# Learned estimates of DFT results for materials that may not exist (not simulated directly)

When monoclinic La$_4$COS$_2$ (P2/m, monoclinic) is calculated with ML-HSE06, the predicted VBM–CBM gap is 0.00 eV.
When amorphous Al-Nb-O (cation ratio Al:Nb = 95:5) is calculated with ML-r²SCAN (remark: a learned potential made the glass), the static relative permittivity is 9.2.
When amorphous Y53Ti26Se21 oxide is calculated with ML-r²SCAN (remark: a learned potential made the glass), the ΔE$_{form}$ is -3.07 eV per atom.
When a Se antisite on the Tl site in monoclinic Tl$_2$PuSbSe$_4$ (P2/m, monoclinic) (growth conditions most conducive to defect formation) is calculated with ML-r2SCAN+rVV10 with HSE06 band edges (remark: further charges may be stable), the formation energy for E$_F$ in the middle of the band gap is 0.90 eV.
When the orthorhombic ThRu$_2$Be$_2$ (103) surface (Fddd, orthorhombic) is calculated with ML-BEEF-vdW, on RPBE's structures, the E$_{ads}$ of CO (BEEF-vdW) is -2.06 eV.
When the trigonal TlTa(PO$_4$)$_2$ (10$\bar{1}$3) surface (P$\bar{3}$m1, trigonal) is calculated with ML-r²SCAN, the ionization energy is 7.29 eV.
We ran ML-r²SCAN on K3CsPb2O6 (C2/m) and found that its predicted VBM–CBM gap is 1.70 eV.
We ran ML-r2SCAN with HSE06 band edges on a F self-interstitial in tetragonal Cs$_2$RbHfOF$_5$ (I4mm, tetragonal) (remark: further charges may be stable) and found that its (0/-1) level relative to the valence band maximum is 1.73 eV.
When iron platinum (101) (P4/mmm) on barium fluoride (111) (Fm$\bar{3}$m) is calculated with ML-r2SCAN+rVV10 with HSE06 band edges (remark: this method failed a lab check), the electron injection barrier is 3.05 eV.
We ran ML-r2SCAN with HSE06 band edges on a S antisite on the Be site in trigonal Be$_2$BAsSeS (P3m1, trigonal) (growth conditions most conducive to defect formation) (remark: further charges may be stable) and found that its formation energy for E$_F$ in the middle of the band gap is 3.91 eV.
We ran ML-r²SCAN on the rhombohedral AuSiP (11$\bar{2}$0) surface (R3m, rhombohedral) and found that its surface energy σ is 0.88 J/m2.
We ran ML-r²SCAN on the tetragonal Ti$_3$Ni$_4$Sb$_4$ (001) surface (I$\bar{4}$2m, tetragonal) and found that its surface energy σ is 1.65 J/m2.
When the interface between LaNi$_3$ and silicon(111), with segregated Bi is calculated with ML-r2SCAN with HSE06 band edges (remark: this method failed a lab check), the electron injection barrier is 0.38 eV.
When orthorhombic BeZrN$_2$ (Pna2$_1$, orthorhombic) is calculated with ML-r²SCAN, the optical dielectric constant is 6.61.
We ran ML-r²SCAN on monoclinic Pb$_2$BeSi$_2$O$_7$ (Cc, monoclinic) (remark: without LO-TO splitting) and found that its highest phonon wavenumber at q = 0 (without LO–TO splitting) is 1039 1/cm.
We ran ML-r²SCAN on monoclinic B6 Os1 Si1 Ti5 (C2/m, #12) and found that its predicted VBM–CBM gap is 0.00 eV.
When cubic Co$_3$Bi$_5$O$_{12}$ (Ia$\bar{3}$d, cubic) (300 K) is calculated with ML-r²SCAN, the phonon thermal conductivity of the isotopically pure crystal is 1.09 W/(m·K).
We ran ML-r²SCAN on the interface between CaMg$_2$ and aluminum antimonide (110) and found that its energy per unit interface area is -0.59 J/m2.
When Sb replacing Ge in tetragonal GeO$_2$ (P4$_2$/mnm, tetragonal) is calculated with ML-HSE06 (remark: further charges may be stable), the (+1/0) level relative to the valence band maximum is 3.79 eV.
We ran ML-r2SCAN+U on CaY4Mn5C2O16 (P-1) and found that its effective mass of electrons is 2.36 m₀.
We ran ML-HSE06 on interstitial H in WO2Cl2 (Pmc21) (remark: further charges may be stable) and found that its (+1/0) level relative to the valence band maximum is 2.48 eV.
When F2OS2 (P-1) is calculated with ML-r2SCAN+rVV10 (remark: without LO-TO splitting), the highest phonon wavenumber at q = 0 (without LO–TO splitting) is 1076 1/cm.
We ran ML-HSE06 + spin-orbit coupling on the In$_{0.1875}$Al$_{0.0625}$Ga$_{0.75}$As/AlGaAs (25% Al) interface on Al$_{0.25}$Ga$_{0.75}$As(110) (remark: this method failed a lab check) and found that its barrier height for electrons going from the first layer to the second layer is 0.26 eV.
When germanium(110) (Fd$\bar{3}$m) covered by CoGa(110) (Pm$\bar{3}$m) is calculated with ML-r2SCAN+rVV10 (remark: this method failed a lab check), the interface separation energy is 2.34 J/m2.